# Approximate values from a learned model for possibly hypothetical materials (not first-principles results)

Y4Ir7Sn6(211) (Im-3m, no. 229) was studied in ML-r2SCAN meta-GGA, where its workfunction equals 3.90 eV.
Within ML-r2SCAN and r2SCAN+rVV10, C4H6FN3Mg (I-42d) is found to have a static relative permittivity of 3.93.
Bromine substituting for oxygen in Cr2TiO5 (Cmcm, no. 63) (in the growth that favours it most) was studied in ML-r2SCAN with HSE06 band edges (remark: further charges may be stable), where its E_form (E_F at midgap) equals 2.03 eV.
Within ML-r2SCAN+rVV10, a neutral missing selenium atom in La2TiSe5 (Pnma, no. 62) (Se-rich) is found to have a formation energy E_f of 2.58 eV.
melt-quenched amorphous Ge19As20Se28S33 was studied in ML-r2SCAN meta-GGA (remark: a learned potential made the glass), where its zero-frequency dielectric constant equals 7.9.
the junction between In0.75Ga0.25As0.6875P0.3125 and AlAsSb (Sb fraction 0.3125), pseudomorphic on InP(110) was studied in ML-HSE06 + spin-orbit coupling (remark: this method failed a lab check), where its valence band offset (first layer relative to the second layer) equals 0.02 eV.
Within ML-r2SCAN+rVV10, Zr3GeO8 (101) on La2Zr2O7 (110) (remark: this method failed a lab check) is found to have a work of separation per unit area of 1.89 J/m².
Within ML-HSE06 + spin-orbit coupling, the junction between Al0.0625Ga0.9375As0.8125P0.1875 and In0.625Al0.375As0.375P0.625, pseudomorphic on GaAs(001) (remark: this method failed a lab check) is found to have a conduction band offset (second layer relative to the first layer) of 0.07 eV.
Zn2Si7S16(100) (I-42m, no. 121) was studied in ML-r2SCAN meta-GGA, where its E_vac − E_VBM equals 6.31 eV.
AsSi2 (P2_1/c, no. 14) (temperature: 300) was studied in ML-r2SCAN+rVV10, where its direction-averaged phonon thermal conductivity of the isotopically pure crystal at 300 K from the Boltzmann transport equation with r2SCAN equals 30.5 W/(m·K).
Within ML-r2SCAN meta-GGA, Ba8TiPb3O16 (P-31m, no. 162) is found to have an average electron effective mass of 0.55 m_e.
amorphous Si38Sb21Te31Se10 was studied in ML-HSE06 hybrid DFT (remark: a learned potential made the glass), where its estimated gap without tail states equals 1.56 eV.
P5In2Ge (Immm, no. 71) was studied in ML-r2SCAN meta-GGA, where its plasma frequency equals 4.37 eV.
cesium hexafluoroscandate (C2/c, no. 15) was studied in ML-r2SCAN+rVV10, where its average electron effective mass equals 0.54 m_e.
melt-quenched amorphous 79ZnO–12GeO2–9WO3 (mol%) was studied in ML-r2SCAN+rVV10 (remark: a learned potential made the glass), where its material density equals 5.70 g/cm³.
Within ML-r2SCAN meta-GGA, Y4Ti3SeO18 (Pc, no. 7) is found to have a static relative permittivity of 19.1.
A neutral missing oxygen atom in Zn2TeO5 (Pna2_1, no. 33) (O-rich) was studied in ML-r2SCAN meta-GGA, where its formation energy E_f equals 2.07 eV.
Within an ML model of a dielectric-dependent hybrid + spin-orbit coupling, the junction between NaTaO3 and Sr0.5Pb0.5TiO3, pseudomorphic on SrTiO3(001) (remark: this method failed a lab check) is found to have a valence band offset (first layer relative to the second layer) of -1.45 eV.
Within ML-r2SCAN+U, Mg3Co2NiMo2O12 (P2, no. 3) (remark: without LO-TO splitting) is found to have a highest Γ-point phonon frequency of 795 1/cm.
Within ML-r2SCAN+U, BiMnWO6 (Cc) (remark: without LO-TO splitting) is found to have a highest Γ-point phonon frequency of 864 1/cm.
Within ML-r2SCAN meta-GGA, Sr3CaNb6V2O20 (P2_1, no. 4) (remark: without LO-TO splitting) is found to have a highest Γ-point phonon frequency of 795 1/cm.
SnSe (100) (Pnma) with a tetragonal YSi2 (103) overlayer was studied in ML-r2SCAN+rVV10 with HSE06 band edges (remark: this method failed a lab check), where its electron injection barrier equals 0.39 eV.
A dilute P solute in gold (P6_3/mmc, no. 194) was studied in ML-r2SCAN meta-GGA, where its dissolution energy from the elemental solute equals 1.33 eV.
Within ML-r2SCAN meta-GGA, amorphous Nb63S25Cu12 oxide (remark: a learned potential made the glass) is found to have a zero-frequency dielectric constant of 17.3.
Within ML-HSE06 + spin-orbit coupling, the junction between AlGaN (Al fraction 0.125) and InGaN (In fraction 0.375), pseudomorphic on AlN(0001) (remark: this method failed a lab check) is found to have a conduction band offset (second layer relative to the first layer) of -1.15 eV.
Within ML-r2SCAN+rVV10 with HSE06 band edges, arsenic substituting for selenium in AlISe3 (C2/m, no. 12) (in the growth that favours it most) (remark: further charges may be stable) is found to have an E_form (E_F at midgap) of 0.98 eV.
1L-WSSe (S side down) contacted by Ag (111) was studied in ML-r2SCAN+rVV10 with HSE06 band edges (remark: this method failed a lab check), where its electron injection barrier equals 0.33 eV.
1L-SnS contacted by Ga (010) was studied in ML-r2SCAN+rVV10, where its unrelaxed work of separation W_sep equals 0.96 J/m².
Calcium substituting for cadmium in CdBeS2 (Pna2_1, no. 33) (in the growth that favours it most) was studied in ML-r2SCAN with HSE06 band edges (remark: further charges may be stable), where its E_form (E_F at midgap) equals 0.79 eV.
Within ML-r2SCAN meta-GGA, the CdTe (001)/Pd3Sn interface is found to have an interfacial energy of 0.69 J/m².
aluminum selenide(0001) (R3m, no. 160) was studied in ML-r2SCAN+rVV10, where its E_vac − E_VBM equals 5.91 eV.
SmNiRu (P-62m) was studied in ML-r2SCAN meta-GGA, where its intrinsic resistivity at 300 K equals 59 micro-ohm cm.